Within ML-hybrid DFT (HSE06), Y₂HfO₅ (Cmcm) is found to have an estimated energy gap of 5.88 eV.
Ge-doped hcp-Co at 900 K was studied in ML-DFT (r2SCAN), where its intergranular segregation free energy equals -0.28 eV.
BaCaNi2O4 (Cmcm) was studied in ML-r2SCAN+U+rVV10, where its estimated energy gap equals 1.82 eV.
Within ML-DFT (r2SCAN), the (11-20) surface of Zn5Se4S (R3m) is found to have an ionization potential (IP) of 6.06 eV.
Sr on Ag's site in AgMg2GaS4 (I-42m) was studied in ML-hybrid DFT (HSE06) (remark: further charges may be stable), where its donor level (0/+) above Ev equals 3.23 eV.
Within ML-RPBE, a (010) slab of Y₃Co₂In₃ (Amm2) is found to have a H adsorption energy (RPBE) of -0.70 eV.
Within ML-DFT (r2SCAN), AlAs(001) contacted by IrSi is found to have an interface energy of 1.36 J m⁻².
GaN(0001) contacted by YB₁₂ was studied in ML-DFT (r2SCAN), where its interface energy equals 0.62 J m⁻².